Approximate values from a learned model for real and hypothetical materials (not first-principles results).

We ran ML-DFT-HSE06 on a K_Os center in NiOs2O6 in R3 (remark: further charges may be stable) and found that its (0/−) level relative to the valence band maximum is 0.39 eV.